Rough figures, taken from calculations and perturbed at random

Compound; Symmetry; Case; Theory; Remark; Result
baddeleyite (ZrO2); -; Si(Zr)–Cl(O) pair; approximate HSE06; the host may rearrange around Cl_O–Si_Zr(+3); (3+/+) defect level above the top of the valence band 0.66 eV
4H-SiC; P63mc; Ge on Si's site next to P on Si's site; approximate HSE06; -; binding energy (neutral defects, > 0 is attractive) 0.48 eV
m-HfO2; -; N(O)–Mg(Hf) pair; approximate HSE06; -; binding energy (Mg(Hf)⁰ + N(O)²⁺ -> (Mg(Hf)–N(O))²⁺, > 0 is attractive) 3.39 eV
GaN; -; Be(i)–Li(Ga) pair; approximate HSE06; "Li_Ga–Be_i(0) can rearrange into a lower defect; Li_Ga–Be_i(0) is lower with its parts further apart; Li_Ga–Be_i can rearrange into a lower defect"; binding energy (Li(Ga)²⁻ + Be(i)²⁺ -> (Li(Ga)–Be(i))⁰, > 0 is attractive) 3.51 eV